{"formula": "C17H11FO2", "sg": "P63", "xc": "ML-r²SCAN+rVV10", "predicted least direct gap [eV]": 2.8}
{"formula": "triclinic C20H20Cl2CoN4O10", "sg": "No. 2", "xc": "ML-HSE06", "predicted least direct gap [eV]": 3.5}